Properties predicted by machine learning for known or invented materials (not calculations):

When Y4PtNBi [Cmcm, orthorhombic] is calculated with ML-r2SCAN, the resistivity × MFP, worst axis is 67 ×10⁻¹⁶ Ω m².
When Sc4CoIr2Ga [R-3m, rhombohedral] is calculated with ML-r2SCAN, the estimated band gap including spin-orbit coupling is 0.00 eV.